Values estimated by a neural network

When SiO2/HfO2 (amorphous, oxide dipole layer with Sr/Nb = 75/25) is calculated with ML-r2SCAN (remark: a learned potential made the glass; this method failed a lab check; the HfO2 is largely crystalline), the threshold shift is -0.963 V.

We ran ML-r2SCAN on SiO2/HfO2 (amorphous, oxide dipole layer with P/Ce = 75/25) (remark: a learned potential made the glass; this method failed a lab check; the HfO2 is largely crystalline) and found that its threshold shift is -0.635 V.

We ran ML-r2SCAN on SiO2/HfO2 (amorphous, oxide dipole layer with Ho/Nb = 75/25) (remark: a learned potential made the glass; this method failed a lab check; the HfO2 is largely crystalline) and found that its threshold shift is -0.228 V.

We ran ML-r2SCAN on SiO2/HfO2 (amorphous, oxide dipole layer with Tc/Ga = 75/25) (remark: a learned potential made the glass; this method failed a lab check; the HfO2 is largely crystalline) and found that its threshold shift is -0.117 V.

When SiO2/HfO2 (amorphous, oxide dipole layer with Ca/Mo = 50/50) is calculated with ML-r2SCAN (remark: a learned potential made the glass; this method failed a lab check; the HfO2 is largely crystalline), the threshold shift is -0.518 V.

When amorphous SiO2/HfO2 with an oxide layer of 75% La and 25% Hg is calculated with ML-r2SCAN (remark: a learned potential made the glass; this method failed a lab check; the HfO2 is largely crystalline), the threshold shift is -0.783 V.

We ran ML-r2SCAN on amorphous SiO2/HfO2 with an oxide layer of 50% Ra and 50% Zr (remark: a learned potential made the glass; this method failed a lab check; the HfO2 is largely crystalline) and found that its threshold shift is -0.739 V.

We ran ML-r2SCAN on amorphous SiO2/HfO2 with an oxide layer of 75% Li and 25% Th (remark: a learned potential made the glass; this method failed a lab check; the HfO2 is largely crystalline) and found that its threshold shift is -0.838 V.